- (001)-oriented Ca15Zn2Co3Sb10O45 surface [P-1]: ML-r2SCAN+U surface energy γ 1.28 J/m²
- YNi4Au [F-43m], Ni migration by the vacancy mechanism, path: the easiest: ML-r2SCAN on a learned potential's paths migration barrier Em 0.97 eV
- Zn2Si2As3P [C2], interstitial B atom, in the growth regime where the defect forms most readily: ML-r2SCAN with HSE06 band edges (remark: further charges may be stable) formation energy with the Fermi level at midgap 3.83 eV
- MgBe2Te3 [Cc], temperature: 300 K: ML-r²SCAN lattice thermal conductivity without isotope scattering 17.8 W/(m·K)
- Li4MnSe4 [P-43m]: ML-r²SCAN shear elastic modulus 9.7 GPa
- junction between AgTaO3 and Sr0.5Pb0.5SnO3, coherently strained to (001)-oriented BaHf0.75Ti0.25O3: an ML model of a dielectric-dependent hybrid with spin–orbit coupling (remark: this method failed a lab check) valence band offset ΔEv (positive if lower in Sr0.5Pb0.5SnO3) 0.13 eV
- MgTi2O2(PO4)2 [P2_1/c], N substitutional on O: ML-r2SCAN with HSE06 band edges (remark: further charges may be stable) acceptor ionization energy (0/-) 2.29 eV
- NiCuIn2 [P4/mmm]: ML-r²SCAN predicted Eg 0.00 eV